Formula & Space group & Theory & Hole mass [m_e] \\
\hline
Cs5AuBi2 & R-3m & ML-r²SCAN+rVV10 & 0.99 \\